Surrogate-model predictions

orthorhombic MoP$_2$(010)/hexagonal AlN(10$\bar{1}$0) | ML-estimated r2SCAN+rVV10 (remark: this method failed a lab check: work of separation) | work of interfacial separation: 1.88 J m-2